Compound & Theory & Remark & Valence offset (film less substrate) [eV] \\
\hline
lithium iodide (110) deposited on strontium orthotitanate (001) & ML-r²SCAN+rVV10 with HSE06 band edges & - & 0.74 \\
P-62m CaP(10-10) on Pnma Ca2Si(001) & ML-r²SCAN+rVV10 with HSE06 band edges & - & -0.56 \\
SrBi$_2$O$_4$(100) deposited on InGaAs$_2$(001) [zincblende (100)] & ML-r²SCAN+rVV10 with HSE06 band edges & - & -2.38 \\
zinc cyanamide (100) deposited on SrAu$_2$O$_4$(110) & ML-r²SCAN+rVV10 with HSE06 band edges & - & 0.08 \\
ScAl$_3$C$_3$(0001) deposited on hafnium diselenide (0001) & ML-r²SCAN+rVV10 with HSE06 band edges & - & 0.87 \\
indium phosphide (111)B deposited on gallium phosphide (111)B & ML-r²SCAN+rVV10 with HSE06 band edges & - & -0.12 \\
Pnma SrHfO3(001) on Pnma P2O5(100) & ML-r²SCAN+rVV10 with HSE06 band edges & - & 2.43 \\
potassium bromide (100) deposited on germanium monosulfide (001) & ML-r²SCAN+rVV10 with HSE06 band edges & - & -1.77 \\
Li$_2$AgSb(110) deposited on terbium vanadate (100) & ML-r²SCAN+rVV10 with HSE06 band edges & 4f levels left out & 4.48 \\
aluminum phosphate (0001) deposited on RbLaO$_2$(0001) & ML-r²SCAN+rVV10 with HSE06 band edges & - & -3.68 \\
P42/mnm NiF2(100) on Fm-3m KCl(100) & ML-r²SCAN+rVV10 with HSE06 band edges & - & -0.63 \\
F-43m GaN(110) on P21/c Bi2O3(010) & ML-r²SCAN+rVV10 with HSE06 band edges & - & 0.01 \\
indium(I) bromide (110) deposited on orthorhombic barium titanate (010) & ML-r²SCAN+rVV10 with HSE06 band edges & - & 2.75 \\
Fm-3m K2Te(110) on Fm-3m NaF(100) & ML-r²SCAN+rVV10 with HSE06 band edges & - & 4.50 \\
Fm-3m CsF(100) on Pm-3m RbMnF3(100) & ML-r²SCAN+rVV10 with HSE06 band edges & - & -2.37 \\
cubic zinc sulfide (111)A deposited on barium bismuthate (111) & ML-r²SCAN+rVV10 with HSE06 band edges & - & -0.48 \\
calcium sulfide (100) deposited on rubidium sulfide (110), lattice match 3 & ML-r²SCAN+rVV10 with HSE06 band edges & - & -0.16 \\
praseodymium oxyiodide (001) deposited on bismuth oxyfluoride (001) & ML-r²SCAN+rVV10 with HSE06 band edges & 4f levels left out & 0.82 \\
Sb$_2$Te$_2$Se(0001) deposited on zinc chromite (111) & ML-r²SCAN+rVV10 with HSE06 band edges & - & 1.56 \\
Fm-3m LiF(100) on Pca21 CoAsS(010) & ML-r²SCAN+rVV10 with HSE06 band edges & - & -3.32 \\
AlGaN$_2$(100) [wurtzite (11-20)] deposited on copper gallium sulfide (110) & ML-r²SCAN+rVV10 with HSE06 band edges & - & -1.28 \\
tin telluride (111) deposited on antimony telluride (0001) & ML-r²SCAN+rVV10 with HSE06 band edges & - & 0.67 \\
cubic hafnium oxide (110) deposited on lanthanum oxyorthosilicate (100) & ML-r²SCAN+rVV10 with HSE06 band edges & - & 0.59 \\
cubic germanium telluride (110) deposited on SrMg$_2$As$_2$(0001) & ML-r²SCAN+rVV10 with HSE06 band edges & - & 0.47 \\
zinc germanium phosphide (110) deposited on gadolinium gallium garnet (110) & ML-r²SCAN+rVV10 with HSE06 band edges & 4f levels left out & 2.99 \\
zinc silicon arsenide (100) deposited on molybdenum diselenide (0001) & ML-r²SCAN+rVV10 with HSE06 band edges & - & 0.08 \\
P-3m1 La2O3(0001) on P-31m BaSb2O6(10-11) & ML-r²SCAN+rVV10 with HSE06 band edges & - & 1.34 \\
C2/m AlWO4(20-1) on Fm-3m PbS(110) & ML-r²SCAN+rVV10 with HSE06 band edges & - & -2.06 \\
YCuS$_2$(100) deposited on strontium bismuth tantalate (100) & ML-r²SCAN+rVV10 with HSE06 band edges & - & 2.42 \\
F-43m BeTe(110) on P-3m1 SrZn2As2(10-11) & ML-r²SCAN+rVV10 with HSE06 band edges & - & -1.26 \\
thulium oxide (110) deposited on manganese(II) fluoride (110) & ML-r²SCAN+rVV10 with HSE06 band edges & 4f levels left out & -0.53 \\
scandium vanadate (101) deposited on VFeSb(110) & ML-r²SCAN+rVV10 with HSE06 band edges & - & -3.29 \\